Output of a DFT surrogate for materials that may not exist (not simulated directly)

crystal & symmetry & system & theory & remark & formation energy in the 0 charge state with the Fermi level at the valence band maximum [eV] \\
\hline
ordered In$_{0.2}$Al$_{0.8}$Sb & Imm2, no. 44 & Sm dopant on an In site, at the allowed chemical potentials that minimize its formation energy & ML-r2SCAN+rVV10 with HSE06 band edges & further charges may be stable & 2.14 \\